Estimates, from a fitted model

ML-estimated band gap [electronvolts]
WNiHo2O6, 1.2
HoCrO2.9S0.1, 3.0
Cs2AgBiBr5.9I0.1, 2.2
phosphorus dioxide fluoride, 8.1
Na3FeCuBr2O9, 2.1
scandium(III) iodide, 2.8
BaCsAsSe4, 2.0
SnZnTl2Te4, 0.68
Zn4.82GaSn0.18O7, 3.1
Hg2TbCl5Br2, 3.8
Tm0.95Nd0.05VO4, 3.7
SnTl3Dy3Se8, 1.4
Al2Ca2S5, 4.0
CuEu2BaO5, 2.0
Y1.61Eu0.39O3, 4.0
LiSi3, 0.9
Tl2HgSn0.8Ge0.2S4, 1.9
BiAgSeTe, 0.20
TlAsAuSe3, 1.3
Te0.1PbSe0.9, 0.19
Sb1.98Cu0.02S3, 1.7
Sb0.48Mo0.52S2, 1.3
In0.2Bi1.8O3, 3.0
Zn0.67Cd2.33P2, 0.8